# Approximate values from a learned model for known or invented materials (not simulated directly)

AlAsP (P content 25%)/AlGaAs (Al content 12.5%) interface, strained to AlAs₀.₇₅P₀.₂₅ (001) / ML-HSE06 with spin–orbit coupling (remark: this method failed a lab check) / valence band offset of AlAs₀.₇₅P₀.₂₅ with respect to Al₀.₁₂₅Ga₀.₈₇₅As: -0.65 eV
Tb₁₀Zn₃Sb₃ (space group P-62m, no. 189), (10-11) surface plane / ML-r²SCAN+rVV10 / specific surface energy: 1.29 J m⁻²
Co₃Rh₂Pd₄ (space group R-3m, no. 166), (0001) surface plane / an ML model of the study of adsorption in HSE06 (starting from r²SCAN's structures) / E_ads(N) from HSE06: 1.25 eV
AlGaSb (Al content 56.25%)/InPSb (Sb content 62.5%) interface, strained to In₀.₁₈₇₅Ga₀.₈₁₂₅As (110) / ML-HSE06 with spin–orbit coupling (remark: this method failed a lab check) / valence band offset of Al₀.₅₆₂₅Ga₀.₄₃₇₅Sb with respect to InP₀.₃₇₅Sb₀.₆₂₅: -0.11 eV
Zn4Ta2O9 (space group P-3c1) / ML-r²SCAN / ε∞ (r2SCAN): 4.52
β-(Al₀.₇₅Ga₀.₂₅)₂O₃/β-(Al₀.₆₂₅Ga₀.₃₇₅)₂O₃ interface, strained to β-Ga₂O₃ (−201) / an ML model of a dielectric-dependent hybrid with spin–orbit coupling (remark: this method failed a lab check) / conduction band offset of β-Al₁.₂₅Ga₀.₇₅O₃ with respect to β-Al₁.₅Ga₀.₅O₃: -0.18 eV
CeCl₃F (space group P4bm, no. 100) / ML-HSE06 / predicted band gap: 2.24 eV
P41212 Ti5Si4(001) on F-43m BeS(110) / ML-r²SCAN+rVV10 with HSE06 band edges (remark: this method failed a lab check) / Schottky barrier height for electrons: 1.43 eV
single-layer α-In₂Se₃ (octahedral In down) contacted by ZrC (100) / ML-r²SCAN+rVV10 / Wad (unrelaxed): 0.70 J m⁻²
P4/nmm ThOSe(001) on P-3m1 La2O3(0001) / ML-r²SCAN+rVV10 (remark: this method failed a lab check) / interfacial work of separation: 0.61 J m⁻²
BaAg₂SiS₄ (space group I222, no. 23) / ML-r²SCAN+rVV10 / isotope-pure κph at T = 300 K, averaged over directions (BTE, r2SCAN): 1.07 W/mK
Fr₂LiLa(BO₃)₂ (space group Pbcm, no. 57) / ML-r²SCAN / shear modulus G: 22.0 GPa
Sr₂PdW₂S₄O₆ (space group R-3m, no. 166) / ML-r²SCAN / effective hole mass: 1.63 m_0
Ta₂SiO₇ (space group C2, no. 5) / ML-DD-r²SCANH with spin-orbit coupling / predicted band gap: 5.63 eV
Ca₆Ge₃Sb₂RuPt₂ (space group P-62m, no. 189) / ML-r²SCAN+rVV10 / E_form: -0.86 eV per atom
non-crystalline In–Ga–Al–Sn–O (23 at.% In, 6.6 at.% Ga, 4.7 at.% Al, 4.7 at.% Sn and 60.9 at.% O) / ML-r²SCAN+rVV10 (remark: a learned potential made the glass) / E-modulus: 115 GPa
Ba₆Ca₃Al₆GaPt₅ (space group C2/m, no. 12) / ML-r²SCAN / shear modulus G: 16.0 GPa
BaNbSbO₆ (space group P-31c, no. 163), substitutional gallium impurity at the antimony site (GaSb), in the growth that favours it most / ML-r²SCAN with HSE06 band edges (remark: further charges may be stable) / ΔHf (EF = E_VBM + Eg/2): 2.02 eV
CH₁₀Cl₃PbNO₂ (space group P2₁/c, no. 14) / ML-r²SCAN+U+rVV10 / CBM effective mass: 0.56 m_0
YSc3Se2 (space group C2/m) / ML-r²SCAN+rVV10 / predicted band gap: 0.00 eV
Ga2Al4O9 (space group P63cm) / ML-r²SCANh / total (electronic + ionic) dielectric constant: 9.4
triclinic CaGe₂O₅, substitutional aluminum impurity at the germanium site (AlGe) / ML-r²SCAN with HSE06 band edges (remark: further charges may be stable) / acceptor ionization energy (0/-1): 1.56 eV
LiPr₂Pd₂ (space group Immm, no. 71), (0 1 1) surface plane / an ML model of the study of adsorption in HSE06+D4 (starting from r²SCAN's structures) / energy of adsorption of OH from the D4-corrected HSE06 hybrid functional: -2.24 eV
SrCa(SO₄)₂ (space group Amm2, no. 38) / ML-r²SCAN / predicted band gap: 6.59 eV
Pa2TaAl3O9 (space group P21/m) / ML-HSE06 / high-frequency relative permittivity: 6.92
Ca₃In₂SeS₅ (space group R3, no. 146) / ML-r²SCAN+rVV10 / bulk elastic modulus: 48.8 GPa
Li2WO2(OH)2·4H2O (space group P-1), Al on W's site / ML-r²SCAN+rVV10 with HSE06 band edges (remark: further charges may be stable) / acceptor ionization energy (0/-1): 2.70 eV
Cd(NH₃)F₂ (space group P1, no. 1), (0 0 1) surface plane / ML-r²SCAN / IP: 6.85 eV
MnAuZn3 (space group Cmcm) / ML-r²SCAN / bulk elastic modulus: 106 GPa
LiCu₃SiTe₄ (space group P222₁, no. 17) / ML-HSEsol / predicted band gap: 1.06 eV
Cmc21 ZrGeTe4(010) on F-43m ScNiBi(110) / ML-r²SCAN+rVV10 (remark: this method failed a lab check) / interfacial work of separation: 0.94 J m⁻²
LaCoAsO5 (space group P-1) / ML-HSE06 / high-frequency relative permittivity: 3.54